# ML estimates for known or invented materials

At the ML-RPBE level, TmZnGe(10-14) (P6_3/mmc) shows a RPBE-calculated oxygen adsorption energy ΔE_O* of -2.19 eV.